Surrogate-model predictions

surrogate r²SCAN+rVV10 run on Pm-3m Ti3InN(111) on P-3c1 Mg4Ta2O9(0001) (remark: this method failed a lab check: work of separation) finished: work of separation = 1.2 J/m²
surrogate r²SCAN+rVV10 run on PrCd(111) with a WN(10-10) overlayer finished: work of separation = 2.2 J/m²
surrogate r²SCAN+rVV10 run on RbHoSe2(0001) with a Co2B(110) overlayer (remark: this method failed a lab check: work of separation) finished: work of separation = 0.5 J/m²
surrogate r²SCAN+rVV10 run on F-43m ZnS(111)B on P-3m1 BaMg2As2(0001) finished: work of separation = 1.1 J/m²
surrogate r²SCAN+rVV10 run on Ag(110) with a LuRh2(110) overlayer finished: work of separation = 3.1 J/m²
surrogate r²SCAN+rVV10 run on MgWO4(110) with a Hf3Si2(110) overlayer (remark: this method failed a lab check: work of separation) finished: work of separation = 2.7 J/m²
surrogate r²SCAN+rVV10 run on Bi4Si3O12(110) with a NaAlF4(010) overlayer finished: work of separation = 0.5 J/m²
surrogate r²SCAN+rVV10 run on BaCu2Se2(100) with a cubic SrZrO3(100) overlayer finished: work of separation = 1.3 J/m²
surrogate r²SCAN+rVV10 run on Pd(111)/W2B(101) interface (remark: this method has passed no lab check, and failed one on pairs that react) finished: work of separation = 4.8 J/m²
surrogate r²SCAN+rVV10 run on Y2C(0001) with a ThN(100) overlayer finished: work of separation = 1.3 J/m²
surrogate r²SCAN+rVV10 run on RbTbSe2(10-14) with a HfMo2(110) overlayer (remark: this method failed a lab check: work of separation) finished: work of separation = 1.6 J/m²
surrogate r²SCAN+rVV10 run on Ca3SnO(110) with a NbIr3(111) overlayer (remark: this method failed a lab check: work of separation) finished: work of separation = 2.1 J/m²